Ca3 H8's ML-estimated Young's modulus is 92 GPa.

A: Li1 Nb3 Se16 Te4 [P21/m, #11] has an ML-estimated volume per atom of 26 Å³.

In contrast, H6 Ni1 O7 S1 has an ML-estimated enthalpy of formation of -1.3 eV/atom.

Ag1 C1 N1 Te1 shows an ML-estimated highest phonon frequency of around 2461 cm-1.

The ML-estimated elastic constant C44 of H1 Mn2 N2 Tb1 takes the value 59 GPa.

Sr3GeAs -> ML-estimated lattice thermal conductivity: 1.15 W/mK

Furthermore, Rb1 Sb1 Se3 exhibits an ML-estimated direct bandgap of 3.17 eV.

The ML-estimated lattice parameter c of H6 N2 O1 Si3 (I41/a, #88) is 10.63 Angstrom.

The tabulated ML-estimated formation enthalpy of Er3NiB3 is -0.62 eV per atom.

Hi all, just a reminder that the ML-estimated lattice parameter a of Si1 Yb1 Zn1 [P63mc, #186] is 3.891 ångströms.

Thanks — so Mg0.92Zn0.08Cu0.95Sb (I-4c2, #120) has an ML-estimated linear thermal expansion coefficient of 18 10⁻⁶/K, right?

Te0.25S0.75 displays an ML-estimated Debye temperature θ_D of 180 kelvins.